{"formula": "orthorhombic Ba5AuP2O", "sg": "No. 36", "case": "(010) face", "xc": "ML-RPBE", "RPBE adsorption energy of O [eV]": -1.35}
{"formula": "amorphous Si0.52N0.48 (ρ = 2.413 g/cm³)", "xc": "ML-r²SCAN+rVV10", "remark": "a learned potential made the glass", "modulus of elasticity in tension [GPa]": 161}
{"formula": "HgZn3Te4", "sg": "Amm2", "case": "interstitial Zn", "xc": "ML-r²SCAN+rVV10 with HSE06 band edges", "remark": "further charges may be stable", "(+1/0) charge transition level above the VBM [eV]": 0.99}
{"formula": "Sc3B4S", "sg": "P-6m2", "case": "(10-10) surface", "xc": "ML-RPBE", "RPBE adsorption energy of C [eV]": 1.74}
{"formula": "monoclinic ZnIn2SeS3", "sg": "No. 10", "xc": "ML-r²SCAN+rVV10", "effective mass of electrons [m0]": 0.206}
{"formula": "trigonal BaAu2F8", "sg": "No. 162", "case": "300 K", "xc": "ML-r2SCAN meta-GGA", "monoisotopic lattice thermal conductivity [W/m·K]": 0.96}
{"formula": "tetragonal Mg3ZnO4", "sg": "No. 123", "case": "Al_Zn", "xc": "ML-r²SCAN with HSE06 band edges", "remark": "further charges may be stable", "(+1/0) charge transition level above the VBM [eV]": 4.52}
{"formula": "Mg2Si", "sg": "Fm-3m", "case": "interstitial H", "xc": "an ML model of the study of a defect (r²SCAN, against HSE06's band edges)", "remark": "further charges may be stable", "defect formation energy for a midgap Fermi level, minimized over the allowed atomic chemical potentials [eV]": 1.40}